Neural-network predictions for known or invented materials:

LaPt₂Zn₅ (I4/mmm) by ML-r2SCAN => reflectance at the dip minimum 47.8 %